Estimated by a model fitted to DFT

compound  method  remark  interfacial work of separation [J/m2]
fcc Cu(110)/orthorhombic TiSi(210)  ML-predicted r2SCAN+rVV10  -  2.74
Im-3m K(111) on P63/mmc V2GaC(0001)  ML-predicted r2SCAN+rVV10  -  1.1
bcc Cr(100)/cubic SiC2N4(100)  ML-predicted r2SCAN+rVV10  this method failed a lab check: work of separation  2.11
fcc Cu(110)/trigonal Ni2In3(10-10)  ML-predicted r2SCAN+rVV10  -  2.99
rock-salt TbN(100)/monoclinic MgMoO4(110)  ML-predicted r2SCAN+rVV10  -  1.03
hexagonal Nb3Se4(10-10)/orthorhombic GeAsSe(001)  ML-predicted r2SCAN+rVV10  this method failed a lab check: work of separation  0.81
Pm-3m MgAg(110) on P-4m2 HgCdTe2(112) [zincblende (110)]  ML-predicted r2SCAN+rVV10  this method failed a lab check: work of separation  1.08
I-42d AgInS2(101) on P-4m2 HgCdTe2(100) [zincblende (110)]  ML-predicted r2SCAN+rVV10  -  0.58
tetragonal TaO2(101)/orthorhombic Co2Si(001)  ML-predicted r2SCAN+rVV10  -  2.88
hexagonal Nb2AlC(0001)/hexagonal MoN(11-20)  ML-predicted r2SCAN+rVV10  -  4.42
tetragonal Hf3Ge(100)/WC-type ZrTe(10-10)  ML-predicted r2SCAN+rVV10  -  1.88
tetragonal FeNi(101)/cubic SrCl2(111)  ML-predicted r2SCAN+rVV10  this method failed a lab check: work of separation  0.66